Predictions of a model fitted to DFT for real and hypothetical materials (not simulated directly).

Calculations on the SnPS3 homobilayer with ML-r2SCAN+rVV10 (remark: this method failed a lab check) yield a W_sep of 0.24 J m⁻².